Surrogate-model predictions

quartz-type GeO2, nearest-neighbor pair of C in place of one O atom and Al replacing a Ge atom | ML-HSE06 (remark: shallow levels aren't counted) | energy of the +4/+3 transition above the valence band top: 1.25 eV
GaAs in F-43m, Al on interstitial sites in charge state -1, zinc-blende | ML-estimated r2SCAN | migration barrier: 1.08 eV
monoclinic HfO2, C on O's site next to Li on Hf's site | ML-estimated HSE06 | binding energy associated with C_O(+3) + Li_Hf(-3) → C_O–Li_Hf(0): 3.84 eV
zinc-blende ZnSe, interstitially diffusing Fe, q = +3 | estimated r2SCAN | migration energy: 0.76 eV
3C-SiC, first-neighbour pair formed by the C monovacancy and Sn at a site normally held by C | estimated HSE06 | complex binding energy for total charge +2: 1.91 eV
β-Si3N4, complex of Mn substituting for Si and a Sb_Si substitution | ML-estimated HSE06 | energy gain upon Mn_Si(-2) + Sb_Si(-1) → Mn_Si–Sb_Si(-3): -0.53 eV
diamond-cubic Ge in Fd-3m, complex of a single Mn interstitial and S substituting for Ge at nearest-neighbour separation | ML-predicted HSE06 | fixed-charge binding energy for S_Ge(0) + Mn_i(0) → S_Ge–Mn_i(0): 1.31 eV
B1 MgO, C_O-O_i complex | ML-predicted HSE06 (remark: shallow levels aren't counted) | +1/0 charge-state transition energy above the VBM: 2.82 eV
θ-Al2O3, Na_i interstitial beside a Mg atom occupying an Al site | surrogate HSE06 | pair binding energy for a Fermi level at the valence band's top: 0.16 eV
Hf0.5Zr0.5O2 in hafnia's polar orthorhombic form, with Hf and Zr in alternate (001) planes, Sc interstitial with charge +3 | estimated r2SCAN | migration energy: 2.47 eV
ZrO2 in P21/c, Ta migration by the interstitial mechanism, monoclinic, charge 0 | ML-r2SCAN | diffusion barrier: 2.5 eV
Si in Fd-3m, interstitially diffusing Nb with charge -1, diamond-cubic | ML-r2SCAN | rate-limiting migration barrier: 1.92 eV